Estimated by a model fitted to DFT

When the Sc_In–S_O pair in c-In2O3 is calculated with ML-HSE06, the pair binding energy (Fermi level at the conduction band minimum, positive means attraction) is -0.05 eV.
We ran ML-estimated HSE06 on the Mo_Ga–Al_Ga pair in β-Ga2O3 and found that its pair binding energy (Al_Ga[0] + Mo_Ga[2+] ⇌ (Al_Ga-Mo_Ga)[2+], positive means attraction) is -0.04 eV.
When the Ta_Ga–Cl_N pair in α-GaN is calculated with ML-estimated HSE06, the pair binding energy (Cl_N[2+] + Ta_Ga[2+] ⇌ (Cl_N-Ta_Ga)[4+], positive means attraction) is -1.84 eV.
We ran ML-predicted HSE06 on the Sn_In–As_P pair in zinc-blende InP in F-43m and found that its pair binding energy (As_P[0] + Sn_In[+] ⇌ (As_P-Sn_In)[+], positive means attraction) is 0.03 eV.
We ran ML-HSE06 on the Ni_i–Sn_Hf pair in HfSiO4 in I4_1/amd and found that its pair binding energy (Sn_Hf[0] + Ni_i[2+] ⇌ (Sn_Hf-Ni_i)[2+], positive means attraction) is 0.18 eV.
When vanadium at an interstitial site paired with a La vacancy in rhombohedral AlLaO3 in R-3c is calculated with ML-predicted HSE06, the pair binding energy (V_La[2−] + vanadium_i[4+] ⇌ (V_La-vanadium_i)[2+], positive means attraction) is 3.92 eV.
When the Cu_i–Si_Al pair in corundum (Al2O3) is calculated with ML-HSE06, the pair binding energy (Si_Al[−] + Cu_i[+] ⇌ (Si_Al-Cu_i)[0], positive means attraction) is 2.14 eV.
When the V_Sr–Zn_Ti pair in antiferrodistortive TiSrO3 is calculated with estimated HSE06, the pair binding energy (neutral pair from neutral constituents, positive means attraction) is 0.75 eV.
When the H_i–As_O pair in cubic Y2O3 is calculated with ML-HSE06, the pair binding energy (As_O[5+] + H_i[+] ⇌ (As_O-H_i)[6+], positive means attraction) is -1.01 eV.
We ran ML-estimated HSE06 on the C_i–Pd_Si pair in 4H-SiC and found that its pair binding energy (neutral pair from neutral constituents, positive means attraction) is 2.88 eV.
When the Mg_Si–F_Si pair in zinc-blende SiGe (ordered alloy structure) is calculated with ML-estimated HSE06, the pair binding energy (F_Si[+] + Mg_Si[−] ⇌ (F_Si-Mg_Si)[0], positive means attraction) is 1.63 eV.
We ran estimated HSE06 on F on O's site next to interstitial Ni in HfO2 in Pca21 and found that its pair binding energy (Fermi level at the host's own trapped hole's level, positive means attraction) is -1.67 eV.
We ran estimated HSE06 on interstitial H next to interstitial O in zinc-blende GaAs in F-43m and found that its pair binding energy (Fermi level in the middle of the gap, positive means attraction) is 0.46 eV.
We ran surrogate HSE06 on the Al_C–Ag_C pair in cubic diamond (C) and found that its pair binding energy (Fermi level at the valence band maximum, positive means attraction) is 5.03 eV.
When the La_Mo–La_Mo pair in molybdenite (MoS2) in P6_3/mmc is calculated with ML-HSE06, the pair binding energy (Fermi level in the middle of the gap, positive means attraction) is -0.07 eV.
When the S_O–Al_Ti pair in rutile (TiO2) is calculated with ML-predicted HSE06, the pair binding energy (Al_Ti[−] + S_O[8+] ⇌ (Al_Ti-S_O)[7+], positive means attraction) is 1.12 eV.